Estimated by a model fitted to DFT

Within ML-estimated r2SCAN+rVV10, Pm-3n Nb3Sn(111) on Fd-3m PrPt2(100) is found to have a work of separation of 3.61 J/m². Within ML-estimated r2SCAN+rVV10, WB2(0001) (P63/mmc) on top of Ti3AlN(111) (Pm-3m) is found to have a work of separation of 6.1 J/m². Within ML-estimated r2SCAN+rVV10, CrSb(0001) (P63/mmc) on top of NbO(100) (Pm-3m) is found to have a work of separation of 2.81 J/m². R-3m PtCoO2(0001) on I4/mcm Mo5Si3(101) was studied in ML-estimated r2SCAN+rVV10, where its work of separation equals 6.14 J/m². LaGa2(0001) (P6/mmm) on top of CaUO4(01-12) (R-3m) was studied in ML-estimated r2SCAN+rVV10 (remark: this method failed a lab check: work of separation), where its work of separation equals 2.56 J/m². Within ML-estimated r2SCAN+rVV10, P21/m Ta2Se3(10-1) on P63/mmc PdTe(10-10) is found to have a work of separation of 0.45 J/m². Within ML-estimated r2SCAN+rVV10, P-6m2 WC(10-10) on R-3 CaPdF6(01-12) (remark: this method failed a lab check: work of separation) is found to have a work of separation of 0.97 J/m². Within ML-estimated r2SCAN+rVV10, ZrSi(001) (Cmcm) on top of InNbO4(010) (P2/c) (remark: this method failed a lab check: work of separation) is found to have a work of separation of 1.82 J/m².